Estimates, from a fitted model

For each compound: ML-estimated lattice constant [Å]; ML-estimated total thermal conductivity [W/(m K)]; ML-estimated Debye temperature [K]
cerium europium oxide Ce₀.₉Eu₀.₁O₁.₉₂₅ [No. 225]: 5.930 7.4 438
SrAg9Ge4 [I4/mcm]: 8.73 17 217
CeCr₄Al₈ intermetallic [No. 139]: 8.15 6.1 472
lithium dysprosium molybdenum oxide LiDyMo₃O₈ [No. 156]: 5.918 4.2 467
Ce₆Sn₅Pd₁₂ intermetallic [No. 193]: 7.30 8 198
V₃Ge₀.₉₇Si₀.₀₃ [No. 223]: 4.775 16 465
Zr0.83Cd0.17O2 [P42/nmc]: 4.760 2.7 486
Ba2CrFePO3 [P4/nmm]: 4.023 2.8 338
zirconium germanide Zr₃Ge₂ [No. 127]: 7.24 14 375
strontium ruthenium iron oxide Sr₂Ru₀.₄Fe₀.₆O₄ [No. 139]: 4.245 2.4 430
hafnium niobium carbide Hf₀.₈Nb₀.₂C₀.₈₂ [No. 225]: 5.801 29 503
cesium titanium oxide Cs₃Ti₂O₉ [No. 194]: 6.36 1.1 224
Ti₃KSi₂N₆O₂₅ [No. 163]: 8.05 2.1 389
InAgSn intermetallic [No. 187]: 4.524 39 177
zinc aluminum chromium oxide Zn₀.₅₃Al₁.₄₇CrO₄ [No. 227]: 7.89 5.6 715
SrBiF6 [R-3m]: 7.25 1.1 258
Sr₂PBr [No. 166]: 4.443 2.0 245
molybdenum tantalum sulfide Mo₀.₉₁Ta₀.₀₉S₂ [No. 194]: 3.133 41 305
Eu₀.₉₅Fe₄Sb₀.₉₆P₁₁.₀₄ [No. 204]: 7.83 6.9 574
In₇FeRh₂ intermetallic [No. 128]: 8.96 8 245
molybdenum hydride MoH [No. 221]: 3.267 53 499
Sc3RuB [Pm-3m]: 6.78 4.7 402
Eu2MnGe2O7 [P-421m]: 8.38 2.7 346
aluminum cobalt silicide AlCo₃Si [No. 221]: 3.985 16 536